| Crystal | Symmetry | System | Theory | Remark | Result |
|---|---|---|---|---|---|
| B:H glass (78 at.% B and 22 at.% H, mass density 2.633 g cm⁻³) | - | - | ML-r2SCAN+rVV10 | a learned potential made the glass | energy of formation 0.2 eV atom⁻¹ |
| AuScTe3 | Cmcm | - | ML-PBEsol+SOC | - | bulk resistivity at room temperature 76 μΩ-cm |
| Zr4AlN3 | Pm-3m | - | ML-r2SCAN, quasi-harmonic to first order | - | r2SCAN-calculated average linear thermal expansivity at room temperature 7 ×10⁻⁶ K⁻¹ |
| Ba4Se3S | P-1 | Se monovacancy | ML-DD-RSH-CAM | further charges may be stable | E(-1/0) - E_VBM 3.8 eV |
| TiTa4Al5 | C2/c | - | ML-r2SCAN | - | shear modulus μ 84 GPa |
| Si–Y–O–N glass (32 at.% Si, 6.1 at.% Y, 39.6 at.% O and 22.3 at.% N) | - | - | ML-r2SCAN | a learned potential made the glass | predicted band gap Eg including band-tail states 3.6 eV |
| PbFeSnF6 | P-31c | (10-12) surface, from the bulk band edges | ML-HSE06 | - | ionization potential (IP) 5.6 eV |
| Au (100) [Fm-3m]/Zr (10-11) [P6_3/mmc] stack | - | - | ML-r2SCAN+rVV10 | this method failed a lab check | interfacial work of separation 4.1 J m⁻² |
| Rb3Au7 | Cmmm | - | ML-r2SCAN | - | K0 50 GPa |
| Sr2Nb5O9 (001) [P4/mmm]/La2O3 (0001) [P-3m1] stack | - | - | ML-r2SCAN+rVV10 | this method failed a lab check | interfacial work of separation 1.2 J m⁻² |
| Ba0.5Sr0.5TiO3/La0.5Bi0.5Sc0.5Lu0.5O3 on BiScO3(001) | - | - | an ML model of a dielectric-dependent hybrid+SOC | this method failed a lab check | valence band lineup (Ba0.5Sr0.5TiO3 measured from La0.5Bi0.5Sc0.5Lu0.5O3) -0.6 eV |
| BaU2O6 | Cmc21 | - | ML-r2SCAN+U+rVV10 | - | predicted energy gap 1.9 eV |
| Na2ZrTeO6 | R-3 | - | ML-r2SCAN | - | isotopically pure average lattice thermal conductivity at room temperature (r2SCAN, BTE) 6 W/mK |
| Bi2N5F11 | C2/c | (20-1) slab | ML-r2SCAN+rVV10 | - | ionization potential (IP) 9.3 eV |
| monolayer PtS2 on PtTe | - | - | ML-r2SCAN+rVV10 | - | unrelaxed work of separation W_sep 0.3 J m⁻² |
| LiCuO2 | P-1 | - | ML-r2SCAN+U | - | electron band mass 1.0 mₑ |